Q: What does ML-r²SCAN+rVV10 and HSE06 give for CuC2O2N2H10Br2 [P-1]?
A: The electronic permittivity is 3.0.

Q: What does ML-r²SCAN give for Nb2V4C3P3 [Imm2]?
A: The energy of formation is -0.8 eV per atom.

Q: What does ML-r²SCAN+rVV10 give for Cd2Ge10H8C15N5 [R3]?
A: The energy of formation is 0.0 eV per atom.

Q: What does ML-r²SCAN give for Mn2Rh [Immm]?
A: The shear modulus is 77 GPa.

Task: estimate the ML-r²SCAN result for a neutral vacant N site in Li2GeN2 [P2_1/c] (under nitrogen-rich conditions).
Answer: defect formation energy 2.7 eV

Q: What does ML-r²SCAN give for LiBaGaF6 [P-1]?
A: The energy of formation is -3.5 eV per atom.

Q: What does ML-r²SCAN give for Ga in dilute solid solution in calcium (Ca) [P6_3/mmc]?
A: The heat of solution from its element is -0.5 eV.

Task: estimate the ML-r²SCAN+rVV10 result for hexagonal BaAg5 (0001)/cubic BeSe (110) (remark: this method failed a lab check).
Answer: work of separation 0.6 J/m²

Task: estimate the ML-HSE result for Ag2VSe2(PSe4) [C2/m].
Answer: energy of formation -0.3 eV per atom

Task: estimate the ML-HSE06 + spin-orbit coupling result for the GaSb0.8125As0.1875/Al0.875In0.125As interface, pseudomorphic on GaSb(001) (remark: this method failed a lab check).
Answer: hole barrier from the first layer into the second 0.7 eV

Q: What does ML-r²SCAN with HSE06 band edges give for H in an interstitial position in InAlAs2 [P-4m2] (under the most favorable growth conditions for the defect) (remark: further charges may be stable)?
A: The formation energy with Fermi level in mid gap is 1.9 eV.

Q: What does ML-r²SCAN+U+rVV10 give for Ba2Mo2O5 [Pbam]?
A: The bulk modulus is 139 GPa.

Q: What does ML-r²SCAN give for a film of crystalline VAlC2 on amorphous Al2O3 (remark: a learned potential made the glass; this method failed a lab check)?
A: The effective work function is 3.7 eV.

Task: estimate the ML-r²SCAN result for amorphous Ta0.59Sn0.3Si0.11O2.295 (remark: a learned potential made the glass).
Answer: static dielectric constant 15

Q: What does ML-r²SCAN give for Al2MgSnO6 [R3]?
A: The bulk modulus is 201 GPa.

Q: What does ML-r²SCAN give for amorphous Sn0.46Ti0.08Ag0.06Se0.4 (remark: a learned potential made the glass)?
A: The static dielectric constant is 30.